formula, theory, remark, result
amorphous Si27.91Ta3.94Y0.99O67.16, ML-r²SCAN, a learned potential made the glass, predicted gap with tail states 4.4 eV
non-crystalline Se0.48Sb0.24Ga0.14As0.14, ML-r²SCAN+D3, a learned potential made the glass, predicted gap without tail states 1.5 eV